{"compound": "CsPr2Ag3Te5", "space_group": "Cmcm", "method": "ML-DFT-r2SCAN", "Pugh's ductility index (B/G)": 1.8}
{"compound": "Ti₈PdAu₃ intermetallic", "space_group": "P3m1", "method": "ML-DFT-r2SCAN", "Pugh's ductility index (B/G)": 2.4}
{"compound": "Ni2Mn4GeSi", "space_group": "P4/mmm", "method": "ML-DFT-r2SCAN", "Pugh's ductility index (B/G)": 2.1}
{"compound": "Th₂Ga intermetallic", "space_group": "I4/mcm", "method": "ML-DFT-r2SCAN", "Pugh's ductility index (B/G)": 2.2}